Estimates, from a fitted model

# ML-estimated enthalpy of formation [eV/atom]; ML-estimated Debye temperature [K]; ML-estimated shear modulus [GPa]; ML-estimated Young modulus [GPa]
SrBa<sub>5</sub>Te<sub>2</sub>O<sub>8</sub> = -2.53, 260, 29.4, 76
TlTaBr<sub>6</sub> = -1.05, 100, 6.0, 15.8
Au<sub>2</sub>Sb = -0.02, 170, 24.2, 70
ScClO = -3.34, 360, 28.0, 71
LaMg<sub>2</sub>H<sub>7</sub> = -0.41, 540, 42.8, 101
Er<sub>6</sub>Cr<sub>2</sub>Re<sub>3</sub>S<sub>18</sub> = -1.49, 300, 44.0, 107
Y3NiCl11 = -2.23, 220, 11.5, 30.1
La3Bi5O12 = -2.21, 270, 34.3, 88
ZrNiBi = -0.48, 260, 50.1, 134
Cr1.83Ga0.17O3 = -2.35, 680, 112, 280
Ge<sub>3</sub>Cl<sub>5</sub> = -0.86, 170, 7.7, 19.3
Cs<sub>3</sub>N<sub>2</sub> = -0.25, 100, 5.4, 14.3
ZnGeO3 [R-3c] = -1.92, 550, 82, 221
Zn<sub>2</sub>PO<sub>3</sub>F = -2.24, 350, 27.6, 72
Nd<sub>2</sub>Ni<sub>2</sub>P = -0.83, 260, 32.7, 91
Cd<sub>3</sub>C<sub>2</sub> = 0.68, 270, 38.4, 99